Machine-learning estimates, not calculations

{"formula": "CuAl(112̄)/Ir(111) interface", "xc": "ML-r2SCAN+rVV10", "work of separation [J/m²]": 4.5}
{"formula": "IrGe₄(0001)/SiC(111)B (F4̄3m) interface", "xc": "ML-r2SCAN+rVV10", "remark": "this method failed a lab check: work of separation", "work of separation [J/m²]": 3.1}
{"formula": "HfIr₃(111)/ZrAl₃(001) interface", "xc": "ML-r2SCAN+rVV10", "work of separation [J/m²]": 4.7}
{"formula": "TbZn(100)/Tl(0001) interface", "xc": "ML-r2SCAN+rVV10", "work of separation [J/m²]": 2.1}
{"formula": "Fm-3m ThN(100) on Pm-3m NdCd(110)", "xc": "ML-r2SCAN+rVV10", "work of separation [J/m²]": 1.8}
{"formula": "AuSn(101̄0)/TiAlN₂(001) [rock salt (100)] interface", "xc": "ML-r2SCAN+rVV10", "work of separation [J/m²]": 1.4}
{"formula": "Zr₂Si(101)/Ti₂AlN(0001) interface", "xc": "ML-r2SCAN+rVV10", "work of separation [J/m²]": 3.7}
{"formula": "Bi₂O₂Se(112)/BaSiO₃(001) interface", "xc": "ML-r2SCAN+rVV10", "work of separation [J/m²]": 0.8}
{"formula": "TiSe(101̄0)/Ti₅Se₄(110) interface", "xc": "ML-r2SCAN+rVV10", "work of separation [J/m²]": 1}
{"formula": "AlB2-type YSi₂(101̄1)/Ba₂ZrO₄(001) interface", "xc": "ML-r2SCAN+rVV10", "remark": "this method failed a lab check: work of separation", "work of separation [J/m²]": 0.8}
{"formula": "Nb₃Sn(111)/PrCd(100) interface", "xc": "ML-r2SCAN+rVV10", "work of separation [J/m²]": 2.7}
{"formula": "Pb(110)/Mo₅Ge₃(110) interface", "xc": "ML-r2SCAN+rVV10", "work of separation [J/m²]": 2}
{"formula": "ZrB₁₂(110)/TiAl₃(112) interface", "xc": "ML-r2SCAN+rVV10", "work of separation [J/m²]": 3.6}
{"formula": "TmTl(100)/Cr₅B₃(112) interface", "xc": "ML-r2SCAN+rVV10", "work of separation [J/m²]": 3.7}
{"formula": "Ir(110)/LaCu₂(101̄0) interface", "xc": "ML-r2SCAN+rVV10", "work of separation [J/m²]": 4.7}
{"formula": "Pt₂B(0001)/tetragonal YSi₂(001) interface", "xc": "ML-r2SCAN+rVV10", "work of separation [J/m²]": 3.3}